ML-r2SCAN+rVV10 gives GaNiSn (F-43m, cubic) a lowest plasmon frequency of 15 eV.
ML-r2SCAN meta-GGA gives AgLuO2 (R-3m, rhombohedral) a polaron effective mass mp* (holes) of 2.4 m_0.
ML-r2SCAN with HSE06 band edges predicts that interstitial O in tantalum pentoxide (C2/m, monoclinic) (in the growth that favours it most) (remark: further charges may be stable) has a formation energy at the VBM for charge state 0 of 2.2 eV.
ML-r2SCAN+rVV10 predicts that a-Ta2O5-TeO2-Sc2O3 (23 mol% TeO2 and 6.2 mol% Sc2O3, balance Ta2O5) (remark: a learned potential made the glass) has an average cation coordination of 5.5.